Estimates, from a fitted model

For each compound: ML-estimated bulk modulus [GPa]; ML-estimated volume per atom [Å³]
MnF4 19, 12.35
Ba11Cl0.05Sb9.95 32, 40.3
BaRhPb2O6 (R-3) 110, 15.01
AuS 35, 21.0
CeIrGe5 110, 19.46
KPd3O4 130, 13.18
NaC3 39, 14.27
SnAu2 (Fd-3m) 110, 19.47
Ti3Si0.39Ge0.61C2 170, 12.16
GaSn2PSe7 25, 27.0
MoSe2O9 23, 14.57
CsLu(SO4)2 33, 15.70
GdMg2MnV2O9 120, 12.21
CdI 20, 33.8
Er4C2Cl5 36, 21.7
Hf3Zr3SnC5 190, 14.38
TbAsS4 45, 23.3
Mg0.97Ca0.03O2H2 42, 8.28
TiZr3C4 (Pm-3m) 220, 12.55
Zn0.9Fe0.1O 140, 11.93
Cs2YbCl4 19, 36.1
Mg0.24Mn0.76SiN2 190, 10.91
BaPdF4 51, 17.56
YSBr 25, 28.7